Rough figures, taken from calculations and perturbed at random

| Compound | Space group | System | Theory | Result |
|---|---|---|---|---|
| monoclinic HfO2 | P21/c | N on the O sublattice directly beside F on the O sublattice | approximate HSE06 | binding energy when E_F lies at the conduction band's bottom 0.06 eV |
| alpha-quartz SiO2 | P3221 | F_O substitutional defect in the first coordination shell of P substituting for Si | approximate HSE06 | binding energy (positive if they attract) (Fermi level at mid-gap) 0.78 eV |